Estimates, from a fitted model

# ML-estimated band gap E_g [eV]; ML-estimated melting point [K]; ML-estimated characteristic Debye temperature [kelvin]; ML-estimated polycrystalline shear modulus [GPa]; ML-estimated thermal conductivity κ [W m⁻¹ K⁻¹]
GdS2 (C2/m, no. 12) is 2.0, 1800, 295, 40.7, 2.08
Be2Nd2GeO7 is 5.5, 1851, 527, 74, 3.51
SmRbCdSiSe5 is 2.4, 1227, 182, 15.1, 0.62
Bi2.7La0.3BTeO9 (P63, no. 173) is 2.8, 1227, 289, 34.1, 1.16
La5Sc2AsBr2O11 is 4.0, 1965, 352, 43.8, 1.77
RbCa0.9Sr0.1F3 is 10.7, 1357, 350, 26.4, 2.42
Gd0.85Sm0.15H2ClO2 is 6.1, 1032, 348, 30.7, 1.71
Ga1.8Ag0.1S2.9 is 2.9, 1356, 302, 24.0, 2.40
In1.05Cu0.14Se2.86 is 1.3, 955, 176, 12.9, 1.28
RbZn2BCl1.95Br0.05O3 (R32, no. 155) is 6.3, 1047, 234, 13.4, 2.07
La3FeO6 is 3.1, 2137, 386, 49.7, 3.03
H6RuC4O4 is 3.4, 458, 270, 7.9, 2.45
SrY2S4 (I-43d) is 3.0, 1934, 318, 34.3, 2.12
Fe3NbS3.41Te0.59 is 0.45, 1329, 285, 34.9, 2.15
Hf0.2Sn0.8O2 is 4.2, 2108, 529, 101, 24.5
In0.67Ga0.33As is 0.61, 1183, 265, 32.8, 8.2
Zn0.21Cd0.79Te is 1.6, 1286, 170, 15.6, 2.48
CuTe3P is 0.79, 713, 155, 11.3, 1.46
TcO3F0.6Br0.4 is 2.3, 540, 212, 11.1, 1.84
Ba1.9Sr0.1Bi is 0.06, 1480, 140, 15.1, 0.62
KBiTe2 is 0.58, 1030, 166, 15.8, 0.78
Cs2Sn3(AsS5)2 is 2.4, 847, 188, 11.8, 0.73
VTeCO6 is 2.6, 919, 335, 26.0, 1.67
Zn4As0.1Sb2.9 is 0.70, 894, 227, 24.2, 1.77
Eu2Cr2CdPd6S12 is 0.8, 1319, 253, 29.3, 1.18
As4O9 (P21/c, no. 14) is 4.4, 892, 388, 35.8, 6.4
Cu3NbS2.66Se1.34 is 2.3, 1345, 278, 26.3, 2.86
CaSe0.75S0.25O4 is 5.3, 1271, 412, 32.4, 2.82
EuZnSiS4 is 2.7, 1395, 283, 24.4, 1.50
InH7C3O2 is 4.3, 421, 261, 7.6, 1.54
CuSb0.98Bi0.02SCl2 is 1.7, 663, 224, 17.0, 0.85
KMgI3 is 4.5, 718, 138, 8.1, 0.58